Approximate values: calculated results with some random noise added.

Method: approximate r²SCAN; property: work of separation with slabs frozen at the interface geometry; structure: a crystalline Pt3Ag/HfSiO4 gate stack (remark: a learned potential made the glass); value: 0.84 J/m2.
The approximate r²SCAN data give the Gibbs energy of GB segregation for the Ga impurity in Co at T = 750 K as about -0.17 eV.
Going by approximate HSE06, the E_bind (> 0 is attractive) for neutral pair from neutral constituents for F_O-V_O in cubic scandia (Ia-3) should be 0.4 eV.
Applied to the 1T-TaS2/monolayer Bi2Te3 contact, approximate r²SCAN+rVV10 gives the unrelaxed interfacial cleavage energy as about 0.55 J/m2.
Modelling Se for Si in plane 2 (site 1, with 1 Ge and 3 Si as neighbours) at a contact of amorphous Ti0.33(Si,Ge)0.67 on Si0.5Ge0.5, sample 4 with approximate HSE06 + SOC, one finds that the electron barrier height shift is 0.0 eV.
Approximate r²SCAN+rVV10 with HSE06 band edges | Rh(111) on top of LaInO3(001) | Schottky barrier to the conduction band | about 1.81 eV
When N_O-N_O in rutile germania is treated with approximate HSE06, the transition level ε(2+/0) measured down from the CBM is about 2.4 eV.
If approximate HSE06 is used for Zn in place of Al, Ga or In at the interface of In0.5Al0.5As on In0.5Ga0.5As(001) (1.44×10¹⁴ per cm²), the resulting segregation energy from bulk In0.5Al0.5As is -0.2 eV.
Checked the approximate r²SCAN E_form(vacancy) for Si migration by the vacancy mechanism in Ti (P63/mmc, hcp, on Ti's site, paired with a vacancy of Ti) and got 2.14 eV.
The approximate HSE06 data give the transition level ε(+/-) measured from the VBM for C_Si-H_i in beta-silicon nitride as about 3.20 eV.
With the approximate HSE06 functional, the transition level ε(0/2-) measured down from the CBM for Lu_Hf-Y_Hf in baddeleyite-type hafnia works out to 4.84 eV.
We consider a largely disordered BeNb/HfSiO4 gate stack, interfacial oxygen 2 nm⁻² (remark: a learned potential made the glass), for which the approximate r²SCAN work of separation with slabs frozen at the interface geometry is about 2.82 J/m2.
[approximate r²SCAN (Ansatz, unrelaxed, spin orbit: False)] The segregation energy relative to the bulk for the In-for-Ge substitution at plane 2, site 3 (2 Ge + 2 Si coordination) in a-Ti0.50(Si,Ge)0.50-on-Si0.5Ge0.5 contact sample 5 is about -0.72 eV.
At the approximate HSE06 level, the metastable transition level ε(0/-) measured down from the CBM for C_Al-Hf_Al in sapphire (aluminum oxide) (remark: C_Al–Hf_Al(0) has rearranged away from the named sites) is 2.2 eV.
For the highest saddle-point energy for solute jumps for V_Ti-mediated Sn_Ti diffusion in rock salt titanium mononitride (Fm-3m), the approximate r²SCAN value is about 1.7 eV.
